Crystal; Space group; Theory; Predicted band gap with spin-orbit coupling [eV]
Ba2IrO6Zn; Fm-3m; ML-r2SCAN; 0.55
CoGe4Rh3; Pm; ML-r2SCAN; 0.00
CoO11V4Zr2; Pca2_1; ML-r²SCAN+U; 0.52
F6HfPt; C2/m; ML-r²SCAN+rVV10; 2.11
GdK3Nb2O8; P-3m1; ML-HSE06; 5.78
Cl6CsOsPb; P1; ML-HSE06; 1.65
AmCrKO6Sr; C2/c; ML-r²SCAN+U; 0.27
CaO12Sb2Se4; P2_1/c; ML-r²SCAN+U; 3.93